Rough figures, taken from calculations and perturbed at random

## beta-silicon nitride, (O_{N}–P_{Si}) defect complex
approximate hybrid DFT (HSE06) results
transition level above valence band (+2/0): 1.73 eV

## cubic CaF₂ (calcium fluoride) (Fm3̄m), (Na_{Ca}–O_{F}) defect complex
approximate hybrid DFT (HSE06) results
transition level above valence band (-1/-2): 5.46 eV

## sapphire (alumina), (Mg_{Al}–V_{Al}) defect complex
approximate hybrid DFT (HSE06) results
remark: Mg_Al–v_Al can rearrange into a lower defect
transition level above valence band (-1/-2): 1.35 eV

## diamond (carbon), (As_{C}–O_{C}) defect complex
approximate hybrid DFT (HSE06) results
remark: As_C–O_C(0) has rearranged away from the named sites; As_C–O_C(-1) is lower with its parts further apart
transition level above valence band (0/-1): 3.22 eV

## alpha-quartz SiO2 (P3221), vacancy of O next to a vacancy of O
approximate hybrid DFT (HSE06) results
remark: v_O–v_O(+4) may not be converged; v_O–v_O(+2) may not be converged
transition level above valence band (+4/+2): 2.08 eV

## monoclinic ordered Hf₀.₅Zr₀.₅O₂ (Pc), (Al_{Hf}–Hᵢ) defect complex, ordered arrangement of the alloy atoms
approximate hybrid DFT (HSE06) results
transition level above valence band (0/-2): 3.95 eV

## wurtzite aluminum nitride, (Ge_{Al}–Si_{Al}) defect complex
approximate hybrid DFT (HSE06) results
transition level above valence band (0/-2): 5.12 eV

## tetragonal ZrSiO₄ (zirconium silicate) (I4₁/amd), (F_{O}–V_{Zr}) defect complex
approximate hybrid DFT (HSE06) results
transition level above valence band (-1/-3): 1.46 eV

## zinc-blende ZnSe (F-43m), In on Zn's site next to a vacancy of Se
approximate hybrid DFT (HSE06) results
transition level above valence band (+1/-1): 2.3 eV

## beta-Ga2O3 (C2/m), C on O's site next to Ca on Ga's site
approximate hybrid DFT (HSE06) results
transition level above valence band (0/-2): 4.24 eV

## rutile germanium dioxide (P4₂/mnm), (Al_{Ge}–Ga_{Ge}) defect complex
approximate hybrid DFT (HSE06) results
transition level above valence band (-1/-2): 0.82 eV

## cuprite (cuprous oxide), (Zn_{Cu}–V_{O}) defect complex
approximate hybrid DFT (HSE06) results
transition level above valence band (+1/0): 0.89 eV